{"formula": "LuGaRu8", "sg": "Pnma", "xc": "ML-r2SCAN", "imaginary dielectric function ε_2 (interband only) at 0.75 eV": 86}
{"formula": "La8TeSe6S2", "sg": "I4/mmm", "xc": "ML-r2SCAN+rVV10", "imaginary dielectric function ε_2 (interband only) at 0.75 eV": 9}
{"formula": "HfZrNi4In2", "sg": "P-6m2", "xc": "ML-r2SCAN", "imaginary dielectric function ε_2 (interband only) at 0.75 eV": 28}
{"formula": "YHf2Ge", "sg": "P4/mmm", "xc": "ML-r2SCAN", "imaginary dielectric function ε_2 (interband only) at 0.75 eV": 44}
{"formula": "Zr2Ir4Zn3", "sg": "C2/m", "xc": "ML-r2SCAN", "imaginary dielectric function ε_2 (interband only) at 0.75 eV": 36}
{"formula": "Zn2MgPd4In3", "sg": "P-4m2", "xc": "ML-r2SCAN", "imaginary dielectric function ε_2 (interband only) at 0.75 eV": 28}
{"formula": "Li3InSnSe2", "sg": "P21/c", "xc": "ML-r2SCAN", "imaginary dielectric function ε_2 (interband only) at 0.75 eV": 6}
{"formula": "HfNi3P2", "sg": "C2/m", "xc": "ML-r2SCAN", "imaginary dielectric function ε_2 (interband only) at 0.75 eV": 42}
{"formula": "Sr3Ga7Rh2", "sg": "R-3m", "xc": "ML-r2SCAN", "imaginary dielectric function ε_2 (interband only) at 0.75 eV": 58}
{"formula": "ThTaSi4", "sg": "Cmmm", "xc": "ML-r2SCAN", "imaginary dielectric function ε_2 (interband only) at 0.75 eV": 37}
{"formula": "Ba12PtAu6", "sg": "R-3", "xc": "ML-r2SCAN", "imaginary dielectric function ε_2 (interband only) at 0.75 eV": 34}
{"formula": "Rh6SnSb2", "sg": "P-62m", "xc": "ML-r2SCAN", "imaginary dielectric function ε_2 (interband only) at 0.75 eV": 42}
{"formula": "LaMnNi3Pt", "sg": "Amm2", "xc": "ML-r2SCAN", "imaginary dielectric function ε_2 (interband only) at 0.75 eV": 51}
{"formula": "Ba4La3Si2Pd6Ru2", "sg": "P-4m2", "xc": "ML-r2SCAN", "imaginary dielectric function ε_2 (interband only) at 0.75 eV": 29}
{"formula": "ONi4P3", "sg": "P4/mmm", "xc": "ML-r2SCAN", "imaginary dielectric function ε_2 (interband only) at 0.75 eV": 34}
{"formula": "Cr3Sn2Mo3Ir3Pt2Rh3", "sg": "Immm", "xc": "ML-r2SCAN", "imaginary dielectric function ε_2 (interband only) at 0.75 eV": 55}
{"formula": "La3Sc2", "sg": "R-3m", "xc": "ML-r2SCAN", "imaginary dielectric function ε_2 (interband only) at 0.75 eV": 62}
{"formula": "YRe6Pd2Ru11Rh", "sg": "P-42m", "xc": "ML-r2SCAN", "imaginary dielectric function ε_2 (interband only) at 0.75 eV": 89}
{"formula": "Mn6V42CoSb16Ir7", "sg": "C2", "xc": "ML-r2SCAN", "imaginary dielectric function ε_2 (interband only) at 0.75 eV": 48}
{"formula": "La5Zn4Al", "sg": "P4/mmm", "xc": "ML-r2SCAN", "imaginary dielectric function ε_2 (interband only) at 0.75 eV": 30}
{"formula": "RhZn2Al", "sg": "Fm-3m", "xc": "ML-r2SCAN", "imaginary dielectric function ε_2 (interband only) at 0.75 eV": 12}
{"formula": "BaYPt2P2", "sg": "P-3m1", "xc": "ML-r2SCAN", "imaginary dielectric function ε_2 (interband only) at 0.75 eV": 22}
{"formula": "Ho3Ir3Ca2Ag", "sg": "P-62m", "xc": "ML-r2SCAN", "imaginary dielectric function ε_2 (interband only) at 0.75 eV": 40}
{"formula": "MnCoSn4", "sg": "I4/mcm", "xc": "ML-r2SCAN", "imaginary dielectric function ε_2 (interband only) at 0.75 eV": 48}
{"formula": "ThIBr", "sg": "P21/m", "xc": "ML-r2SCAN+rVV10", "imaginary dielectric function ε_2 (interband only) at 0.75 eV": 9}
{"formula": "In4Ni7Pd3", "sg": "P-1", "xc": "ML-r2SCAN", "imaginary dielectric function ε_2 (interband only) at 0.75 eV": 52}
{"formula": "La3Sc8AlCu3Ir4Pt3", "sg": "C2", "xc": "ML-r2SCAN", "imaginary dielectric function ε_2 (interband only) at 0.75 eV": 54}
{"formula": "Au6SnSb2", "sg": "P-62m", "xc": "ML-r2SCAN", "imaginary dielectric function ε_2 (interband only) at 0.75 eV": 73}
{"formula": "K5Cd3F12", "sg": "P-62m", "xc": "ML-r2SCAN", "imaginary dielectric function ε_2 (interband only) at 0.75 eV": 0.37}
{"formula": "BiAsP2", "sg": "P21/m", "xc": "ML-r2SCAN+rVV10", "imaginary dielectric function ε_2 (interband only) at 0.75 eV": 9}
{"formula": "Cu3FeIn4", "sg": "P4/mmm", "xc": "ML-r2SCAN", "imaginary dielectric function ε_2 (interband only) at 0.75 eV": 50}
{"formula": "Ca3GaSi4Pt4", "sg": "C2/m", "xc": "ML-r2SCAN", "imaginary dielectric function ε_2 (interband only) at 0.75 eV": 43}